compound & space group & case & method & remark & result \\
\hline
LaBO$_{3}$(101)/Cs$_{2}$HgO$_{2}$(001) heterojunction & - & - & ML-r2SCAN+rVV10 with HSE06 band edges & - & valence offset (film less substrate) -1.0 eV \\
C18H15CrNO3 & P-1 & - & ML-r2SCAN+rVV10 & - & bulk modulus 12 GPa \\
Ga$_{3}$OsO & R$\bar{3}$c & - & ML-DFT (r2SCAN) & - & energy of formation -0.6 eV/atom \\
ZrOs$_{2}$–6H-SiC(0001) interface & - & - & ML-r2SCAN with HSE06 band edges & this method failed a lab check & electron barrier 0.8 eV \\
P-62m Pd2Si(10-10) on P3221 SiO2(01-11), fit 2 & - & - & ML-r2SCAN+rVV10 & this method failed a lab check & work of separation 1.7 J/m² \\
amorphous SiYScO$_{x}$N$_{y}$ (Si:Y:Sc = 57:30:13, O:N = 67:33) & - & - & ML-DFT (r2SCAN) & a learned potential made the glass & formation energy -2.6 eV/atom \\
SrTiO3/CaZr0.5Ti0.5O3 on BiScO3(001) & - & - & an ML model of a dielectric-dependent hybrid+SOC & this method failed a lab check & hole barrier from the first layer into the second 0.6 eV \\
LiRh$_{5}$S$_{8}$ & C2/m & temperature: 300 & ML-DFT (r2SCAN) & - & mean lattice thermal conductivity with one isotope of each element at 300 K by the Boltzmann equation in r2SCAN 5 W/(m K) \\
Ca(111) deposited on N-terminated Ta$_{2}$N($\bar{1}$2$\bar{1}$1) & - & - & ML-r2SCAN+rVV10 & this method failed a lab check & work of separation 2.1 J/m² \\
Na$_{2}$LiBO$_{4}$ & P222$_{1}$ & neutral O-site vacancy ($\mathrm{V_{O}}$), O-rich conditions & ML-r2SCAN+rVV10 & - & defect formation energy 1.3 eV \\
PbMgI$_{4}$ & C2/m & - & ML-r2SCAN+rVV10 & - & bulk modulus 15 GPa \\
AcAgO$_{3}$ & Amm2 & (100) face & ML-DFT (r2SCAN) & - & ionization energy 5.2 eV \\
Al$_{3}$O$_{5}$F & P2$_{1}$ & - & ML-r2SCAN+U & - & estimated band gap 4.7 eV \\
cubic CdSe(111)A/CdP$_{2}$(100) heterojunction & - & - & ML-r2SCAN+rVV10 with HSE06 band edges & - & valence offset (film less substrate) -0.4 eV \\
Sr$_{6}$La$_{2}$Eu$_{2}$I$_{16}$Cl$_{5}$ & R$\bar{3}$m & - & ML-r2SCAN+rVV10 & - & estimated band gap 0.6 eV \\
La4NbGa2MoAu2 & P1 & (111) surface & ML-DFT (r2SCAN) & - & surface energy 1.0 J/m2 \\